Pd3Pb3Bi4 (Cmcm) by ML-r2SCAN → crystal binding energy relative to isolated atoms 3.20 eV per atom
cubic Rb4SrNp3O12 (Im-3m, no. 229) by ML-r2SCAN → crystal binding energy relative to isolated atoms 5.47 eV per atom
monoclinic K2Sc3InTe6 (C2/m, no. 12) by ML-r2SCAN → crystal binding energy relative to isolated atoms 3.79 eV per atom
orthorhombic BaAl2O4 (Ama2, no. 40) by ML-r2SCAN → crystal binding energy relative to isolated atoms 6.25 eV per atom
cubic Ta3Mn6Si2 (Im-3m, no. 229) by ML-r2SCAN → crystal binding energy relative to isolated atoms 5.05 eV per atom
rhombohedral Y2OsSn3 (R-3m, no. 166) by ML-r2SCAN → crystal binding energy relative to isolated atoms 4.81 eV per atom
rhombohedral Ag2MnSe3S (R-3, no. 148) by ML-r²SCAN+rVV10 → crystal binding energy relative to isolated atoms 3.25 eV per atom
orthorhombic Cu5LaS4 (Immm, no. 71) by ML-r2SCAN → crystal binding energy relative to isolated atoms 4.29 eV per atom
Ca2Co3ZnGe4 (P-6) by ML-r2SCAN → crystal binding energy relative to isolated atoms 3.81 eV per atom
PdIrGa (I-4m2) by ML-r2SCAN → crystal binding energy relative to isolated atoms 5.06 eV per atom
hexagonal Ag8Ge7AsAu4 (P63/m, no. 176) by ML-r2SCAN → crystal binding energy relative to isolated atoms 3.24 eV per atom
tetragonal Fe4NiIr3 (I4/mmm, no. 139) by ML-r2SCAN → crystal binding energy relative to isolated atoms 5.72 eV per atom
tetragonal Cu5GaS (P4/mmm, no. 123) by ML-r2SCAN → crystal binding energy relative to isolated atoms 3.69 eV per atom
rhombohedral ScBTe2 (R-3m, no. 166) by ML-r²SCAN+rVV10 → crystal binding energy relative to isolated atoms 4.40 eV per atom
trigonal Lu5Zr2LaN8 (P-3m1, no. 164) by ML-r2SCAN → crystal binding energy relative to isolated atoms 6.62 eV per atom
triclinic Ca6I4Cl2O3 (P-1, no. 2) by ML-r2SCAN → crystal binding energy relative to isolated atoms 4.48 eV per atom